# Approximate values from a learned model for materials that may not exist

[ML-r2SCAN+rVV10] silver(111)/magnesium titanate (101̄4) stack (remark: this method failed a lab check): work of separation (WoS) = 0.69 J m⁻²
[ML-r2SCAN+rVV10] chromium(110)/disilicon dinitride oxide (110) stack (remark: this method failed a lab check): work of separation (WoS) = 2.50 J m⁻²
[ML-r2SCAN+rVV10] antimony(0001)/diplatinum silicide (100) stack (remark: this method failed a lab check): work of separation (WoS) = 1.32 J m⁻²
[ML-r2SCAN+rVV10] Cu₃Au(111)/scandium oxide (110) stack (remark: this method failed a lab check): work of separation (WoS) = 1.02 J m⁻²
[ML-r2SCAN+rVV10] copper(001)/anatase-type titanium dioxide (001) stack (remark: this method failed a lab check): work of separation (WoS) = 1.20 J m⁻²
[ML-r2SCAN+rVV10] nickel(001)/C49-type titanium disilicide (001) stack (remark: this method failed a lab check): work of separation (WoS) = 4.65 J m⁻²
[ML-r2SCAN+rVV10] lithium(110)/Pt-terminated PtCoO₂(0001) stack (remark: this method failed a lab check): work of separation (WoS) = 4.42 J m⁻²
[ML-r2SCAN+rVV10] chromium(110)/iridium monosilicide (011) stack (remark: this method failed a lab check): work of separation (WoS) = 4.07 J m⁻²
[ML-r2SCAN+rVV10] nickel monoaluminide (110)/Al-terminated titanium aluminum carbide 312 (0001) stack (remark: this method failed a lab check): work of separation (WoS) = 2.94 J m⁻²
[ML-r2SCAN+rVV10] nickel monoaluminide (110)/ruthenium dioxide (110) stack (remark: this method failed a lab check): work of separation (WoS) = 2.59 J m⁻²
[ML-r2SCAN+rVV10] gold(001)/PdCoO₂(011̄1) stack (remark: this method failed a lab check): work of separation (WoS) = 1.64 J m⁻²
[ML-r2SCAN+rVV10] In(101) on YSi(010) (CrB structure) (remark: this method failed a lab check): work of separation (WoS) = 1.60 J m⁻²